- Hf4Ag3Au (P4/mmm): ML-r2SCAN solar absorptance α_s (opaque) 41.4 %
- Nb2Ge9Ga (P4/mmm): ML-r2SCAN solar absorptance α_s (opaque) 35.1 %